Estimated by a model fitted to DFT

{"compound": "I4/mmm Ba2HfS4(001)/Cmcm CaSO4(010) interface", "method": "estimated r²SCAN+rVV10", "ideal work of separation [J m⁻²]": 0.6}